Formula  Space group  Functional  Lowest plasmon [eV]
rhombohedral ZrMo₆Al  No. 155  ML-r²SCAN  20
Y4IrGa12  Im-3m  ML-r²SCAN  15